Surrogate-model predictions (not simulated directly)

[ML-DFT-r2SCAN] Ba2MgGa4Ge3Pd8 (P-4m2, no. 115): shear modulus μ = 24 GPa
[ML-DFT-r2SCAN] amorphous SiO2/HfO2 stack with an oxide layer whose cations are 75% thallium and 25% aluminum (remark: a learned potential made the glass; this method failed a lab check; the HfO2 is largely crystalline): threshold-voltage change (ΔVTH) = -1.03 V
[ML-r2SCAN+rVV10 with HSE06 band edges] InTe (110) [Fm-3m] on Mg2Ge (111) [Fm-3m] (remark: this method failed a lab check): Ec − EF at the interface = 0.3 eV
[ML-DFT-r2SCAN] amorphous As0.61Ba0.3Ge0.09 (remark: a learned potential made the glass): εs = 18
[ML-r2SCAN+rVV10] Hf (0001)–Mo-ended MoC (0001) interface (remark: this method failed a lab check): work of separation = 4.6 J m⁻²
[ML-r2SCAN+rVV10] Ca3ZnO (Pm-3m, no. 221), (110) slab: specific surface energy = 0.8 J m⁻²
[ML-r2SCAN+rVV10] amorphous In0.52Hf0.31W0.17O1.91 (remark: a learned potential made the glass): elastic modulus = 102 GPa
[ML-DFT-PBEsol] PbZn7 (P-43m, no. 215): heat of formation = 0.1 eV per atom
[ML-r2SCAN with HSE06's shift] amorphous Te0.41Bi0.37Ta0.22O1.93 (remark: a learned potential made the glass; this method failed a lab check): predicted Tauc bandgap Eg = 3.7 eV
[ML-r2SCAN+rVV10] Nb2O5 (C2, no. 5) (remark: without LO-TO splitting): highest optical phonon frequency at Γ = 888 cm^-1
[ML-DFT-r2SCAN] CaCd3O4 (Cmmm, no. 65): K0 = 138 GPa
[ML-DFT-HSE06] RbBaHgBi (F-43m): predicted energy band gap = 1.1 eV